These notes report only estimates from a machine-learned model of what the named methods would give, not calculations or measurements. Some random noise has been added.

The pairing energy (positive means attraction) for neutral defects obtained with ML-HSE06 hybrid DFT for a S substitutional on N complexed with an interstitial Cl atom (S_{N}–Cl_{i}) in wurtzite GaN (P63mc) is about 2.5 eV.
The ML-r2SCAN meta-GGA functional places the relaxed work of adhesion for NiAl(110) on B-ended YB₂(0001) with H at a dose of 1.4e15 cm^-2 between them (remark: not checked against measurements) at 0.51 J/m².
The ML-r2SCAN meta-GGA result for the relaxed adhesion energy (work per area to split the interface, minimized over which surface keeps the impurity) of Pd-ended PdCoO₂(0001) covered first with 6.1e14 N atoms per square centimetre and then with Pt(001) (remark: not checked against measurements) is 2.6 J/m².
With ML-r2SCAN meta-GGA, the relaxed adhesion energy (work per area to split the interface, minimized over which surface keeps the impurity) for an overlayer of Ag(001) on SnO₂(101) with a sheet density of 1.2e15 Ti atoms per cm² at the buried interface (remark: not checked against measurements) is 1.7 J/m².
According to ML-r2SCAN meta-GGA, the segregation energy (best interface site versus semiconductor bulk, negative values favour pile-up) for the IrGa/Si(111) heterointerface hosting P on a host lattice site (remark: an idealized interface) equals -1.5 eV.
According to ML-r2SCAN meta-GGA, the work of separation (relaxed separated slabs minus the joined interface, per unit area, with the impurity on its preferred side) for the Fe(110)/NaCl(110) boundary decorated with Si impurities at 9.1e14 cm⁻² (remark: not checked against measurements) equals 0.3 J/m².
The ML-r2SCAN meta-GGA functional places the interfacial dopant segregation energy for N substituting for Si at the boundary between Si(001) and a film of Zn (remark: an idealized interface) at -2.1 eV.
If you need the work of separation (relaxed, with the impurity staying on whichever surface gives the lower energy) for the Au(111)-on-BeO(112̄0) interface carrying 1.2e15 Zr atoms per square centimetre (remark: not checked against measurements), ML-r2SCAN meta-GGA gives about 1.68 J/m².
[ML-HSE06 hybrid DFT] The Eb (energy cost of separating the pair) for neutral pair from neutral constituents for Bi on Al's site next to interstitial Pt in alpha-Al2O3 is 1.9 eV.
The predicted bulk-to-interface transfer energy (dopant energy at the best interface site minus that in the semiconductor) for C substituting for Ge sitting between the NbB₂ film and the Ge(001) surface (remark: an idealized interface), using ML-r2SCAN meta-GGA, is -2.1 eV.
The predicted binding energy of the complex for neutral defects (energy cost of separating the pair) for a pair made of a gold atom occupying a lanthanum lattice site and a nitrogen interstitial defect in rhombohedral AlLaO<sub>3</sub> (R-3c, rhombohedral), using ML-HSE06 hybrid DFT, is 1.6 eV.
Density functional theory with ML-HSE06 hybrid DFT puts the binding energy of the complex (neutral defects, energy cost of separating the pair) for the (Sb_{Ge}–Cu_{Ge}) defect complex in zinc-blende Si₀.₅Ge₀.₅ (compositionally ordered alloy) at 1.25 eV.
System: a pair made of phosphorus replacing germanium and interstitial tantalum in zinc-blende SiGe (modeled as an ordered alloy); functional: ML-HSE06 hybrid DFT; Eb for neutral pair from neutral constituents (energy cost of separating the pair): 0.5 eV.
Property: relaxed work of adhesion; system: corundum-type Al₂O₃(112̄0) coated with Cu(111), with O at 1/2 monolayer coverage at the boundary (remark: not checked against measurements); ML-r2SCAN meta-GGA value: 1.7 J/m².
Method: ML-HSE06 hybrid DFT; property: neutral-interstitial binding energy; structure: Si (silicon) containing an interstitial Mo atom attached to a single Sb3V defect; value: 1.7 eV.
Applied to Bi on Al's site next to interstitial Ti in 2H-AlN, ML-HSE06 hybrid DFT gives the pair binding energy (neutral pair from neutral constituents, positive means attraction) as 1.4 eV.
